Surrogate-model predictions

Calculations on Nb<sub>3</sub>Te<sub>4</sub> (10-10) on a BiAlO<sub>3</sub> (11-20) substrate with surrogate r2SCAN+rVV10 (remark: this method failed a lab check: work of separation) yield an ideal work of separation of 1.6 J/m^2.
Calculations on an Au (001)/AlN (10−10) (wurtzite structure) stack with surrogate r2SCAN+rVV10 (remark: this method failed its lab check) yield an ideal work of separation of 1.9 J/m^2.
Calculations on InTe (111) on a GaSe (0001) (P6<sub>3</sub>/mmc) substrate with surrogate r2SCAN+rVV10 (remark: this method failed a lab check: work of separation) yield an ideal work of separation of 0.2 J/m^2.
Calculations on Pm-3m ScPt3(111) on Pm-3m FeCo(110) with surrogate r2SCAN+rVV10 yield an ideal work of separation of 3.8 J/m^2.